{"compound": "monolayer α-In2Se3 (octahedral In down) on Ti(10-11)", "method": "ML-r²SCAN+rVV10", "work of separation without relaxation [J m-2]": 6.5}
{"compound": "monolayer MoSe2 on a Ni(111) electrode", "method": "ML-r²SCAN+rVV10", "work of separation without relaxation [J m-2]": 1.2}
{"compound": "monolayer BiOCl on a ZrSiSe electrode", "method": "ML-r²SCAN+rVV10", "work of separation without relaxation [J m-2]": 0.2}
{"compound": "monolayer antimonene on an Ir(111) electrode", "method": "ML-r²SCAN+rVV10", "work of separation without relaxation [J m-2]": 1.9}
{"compound": "monolayer MoS2 on Ru(10-11)", "method": "ML-r²SCAN+rVV10", "work of separation without relaxation [J m-2]": 1.9}
{"compound": "monolayer BiOI on a TiTe2 electrode", "method": "ML-r²SCAN+rVV10", "work of separation without relaxation [J m-2]": 0.2}
{"compound": "monolayer GaTe on Td-MoTe2", "method": "ML-r²SCAN+rVV10", "work of separation without relaxation [J m-2]": 0.2}
{"compound": "monolayer MoS2 on a ZrSiTe electrode", "method": "ML-r²SCAN+rVV10", "work of separation without relaxation [J m-2]": 0.3}